Task: estimate the ML-r2SCAN+rVV10 with HSE06 band edges result for a Sb_S center in ordered Al0.5In1.5Tl2P2S9 in Pccm (at the allowed chemical potentials that minimize its formation energy) (remark: further charges may be stable).
Answer: formation energy with the Fermi level at midgap 1.77 eV

Q: What does ML-r2SCAN with HSE06 band edges give for a N_i center in Ba6CaI2F12 in P-6 (at the allowed chemical potentials that minimize its formation energy) (remark: further charges may be stable)?
A: The formation energy with the Fermi level at midgap is 4.69 eV.

Task: estimate the ML-r2SCAN+rVV10 with HSE06 band edges result for Co on Ga's site in AgGaSe2 in I-42d (in the growth that favours it most) (remark: further charges may be stable).
Answer: formation energy with the Fermi level at midgap 0.36 eV

Q: What does an ML model of the study of a defect (r2SCAN+rVV10, against HSE06's band edges) give for Bi on Te's site in SnGe7Te8 in R3m (remark: further charges may be stable)?
A: The ΔH_f of the defect at E_F = E_VBM + E_g/2 in its most favorable growth limit is 0.35 eV.

Q: What does ML-r2SCAN+rVV10 with HSE06 band edges give for a V_Te center in ordered ZnTe0.25S0.75 in Pmn21 (at the allowed chemical potentials that minimize its formation energy) (remark: further charges may be stable)?
A: The formation energy with the Fermi level at midgap is 2.21 eV.

Task: estimate the ML-r2SCAN with HSE06 band edges result for a Ge_Cd center in Ge2CdSiO4 in Pmn21 (at the allowed chemical potentials that minimize its formation energy) (remark: further charges may be stable).
Answer: formation energy with the Fermi level at midgap 0.72 eV

Task: estimate the ML-r2SCAN with HSE06 band edges result for a S_Be center in Cu2BeSiS4 in P-42m (at the allowed chemical potentials that minimize its formation energy) (remark: further charges may be stable).
Answer: formation energy with the Fermi level at midgap 2.54 eV

Q: What does ML-r2SCAN with HSE06 band edges give for a N_O center in Ni3Cr4O9 in C2/c (at the allowed chemical potentials that minimize its formation energy) (remark: further charges may be stable)?
A: The formation energy with the Fermi level at midgap is 1.92 eV.